Estimated by a model fitted to DFT

hexagonal Ti(0001)/cubic Nb₃Sn(111)
functional: estimated r2SCAN+rVV10
work of separation W_sep: 4.2 J/m²